Estimates, from a fitted model

# ML-estimated volume per atom V₀ [Å³]
CaCu2Mn2: 18.1
CdBiAu (F-43m): 24
KInGeSe4: 30
W$_{2}$CF$_{8}$: 14.5
Mn$_{2}$Sn$_{20}$La (No. 227): 26
RbHCl2: 26
TbSbC2: 16.7
CsFe$_{0.75}$Rb$_{0.25}$AgF$_{6}$: 17.3
CuCsAs$_{4}$O$_{12}$: 14.9
LaSc2Cu: 25
Na3ZnH5: 12.9
As$_{1.8}$Sb$_{0.2}$Os: 17.2
RhPH$_{2}$F$_{10}$: 12.0
TlNaBaP$_{2}$O$_{7}$: 15.2
OsBr$_{2}$O: 21
Ce$_{2}$Na$_{3}$C$_{4}$I$_{12}$F (No. 194): 35
Bi$_{2}$CN$_{3}$Cl: 17.8
Sc$_{2}$Si$_{2}$CrIr$_{5}$ (No. 127): 14.7
Yb$_{4}$P$_{6}$Rh$_{7}$: 15.3
BaSm<sub>2</sub>CoS<sub>5</sub>: 23
Na2KAlP2 (Cmce): 24
Yb2In13Ni6: 19.4
PtRb$_{3}$H$_{6}$: 19.1
Cu$_{2}$P: 13.0